Dy/InAs (110) interface by ML-DFT-r2SCAN -> interface energy per unit area -3.54 J m⁻²
Ta2Se/SiGe (001) interface by ML-DFT-r2SCAN -> interface energy per unit area 0.50 J m⁻²